Machine-learning estimates, not calculations

With estimated r2SCAN+rVV10, we obtain for an Al(111) (Fm-3m)/CuAlS2(103) (I-42d) junction (remark: this method failed a lab check: work of separation) a work of separation of 1.11 J/m².

With estimated r2SCAN+rVV10, we obtain for a MoB2(10-14) (R-3m)/SrCO3(001) (Pnma) junction (remark: this method failed a lab check: work of separation) a work of separation of 0.89 J/m².